Machine-learning estimates, not calculations

## LaMg₃ (111) [Fm3̄m] grown on lithium telluride (111) [Fm3̄m]
surrogate r²SCAN+rVV10 results
remark: this method failed a lab check: work of separation
work of separation: 0.74 J/m²

## Pbcm TlF(001) on I-42m Cu2ZnGeSe4(101)
surrogate r²SCAN+rVV10 results
work of separation: 0.33 J/m²

## magnesium (0001) [P6₃/mmc] grown on YNi₂ (100) [Fd3̄m]
surrogate r²SCAN+rVV10 results
work of separation: 2.21 J/m²

## P63/mcm Zr5Ge3(10-10) on I4/mmm Gd2BiO2(001)
surrogate r²SCAN+rVV10 results
work of separation: 2.69 J/m²

## molybdenum dioxide (101) [P4₂/mnm] grown on aluminum niobate (201̄) [C2/m]
surrogate r²SCAN+rVV10 results
remark: this method failed a lab check: work of separation
work of separation: 1.12 J/m²

## CuAl (001) [C2/m] grown on potassium fluoride (100) [Fm3̄m]
surrogate r²SCAN+rVV10 results
remark: this method failed a lab check: work of separation
work of separation: 0.56 J/m²

## gallium nitride (101̄0) [P6₃mc] grown on RbNdO₂ (101̄4) [R3̄m]
surrogate r²SCAN+rVV10 results
work of separation: 0.95 J/m²

## Ti₅Si₄ (101) [P4₁2₁2] grown on iridium (110) [Fm3̄m]
surrogate r²SCAN+rVV10 results
work of separation: 5.8 J/m²